Compound & Symmetry & Case & Functional & Work function [eV] \\
\hline
Dy4YS2 & Cmcm & (023) surface & ML-r²SCAN & 3.10 \\
HfGeNbN4 & C2221 & (130) surface & ML-r²SCAN & 3.85 \\
EuSe(111) surface & Fm-3m, cubic & - & ML-r²SCAN+rVV10 & 3.21 \\
Ba2Pd15Au7 & P6/mmm & (0001) surface & ML-DFT-LDA & 4.62 \\